Output of a DFT surrogate:

AuPb2 on a Cd2SeTe(001) substrate by ML-r²SCAN → specific interfacial energy 0.34 J/m^2
Rh on AlGaN2(0001) by ML-r²SCAN → specific interfacial energy 1.04 J/m^2
zirconium digermanide on an aluminum nitride (0001) substrate by ML-r²SCAN → specific interfacial energy 1.76 J/m^2
ErAu2 on a CdZnTe2(001) substrate by ML-r²SCAN → specific interfacial energy 0.16 J/m^2